Estimated by a model fitted to DFT

ML-predicted HSE06 gives Si on As's site next to interstitial Na in cubic BAs a binding energy in the neutral charge state of 2.44 eV.

estimated HSE06 predicts that an arsenic atom occupying a hafnium site paired with cadmium substituting for hafnium in HfZrO4 [Pc] (an ordered alloy) has a binding energy (positive if they attract) (As_Hf(+1) + Cd_Hf(+1) → As_Hf–Cd_Hf(+2)) of 0.45 eV.

ML-HSE06 gives the Si_O-V_O complex in anatase TiO2 a fixed-charge binding energy (q = +6) of -0.09 eV.

ML-estimated HSE06 predicts that B on C's site next to Zn on Si's site in 4H-SiC has an energy released by the reaction B_C(+1) + Zn_Si(+1) → B_C–Zn_Si(+2) of 1.62 eV.